Calculated results with some random noise added

| compound | case | functional | remark | position of the -3/-4 level above the VBM [eV] |
|---|---|---|---|---|
| monoclinic HfO2 | one W atom in place of a host Hf atom and the S_O substitutional defect on neighbouring sites | approximate HSE06 | some electrons of S_O–W_Hf(-3) may be the host's own; some electrons of S_O–W_Hf(-4) may be the host's own; a level of S_O–W_Hf may be missing | 5.6 |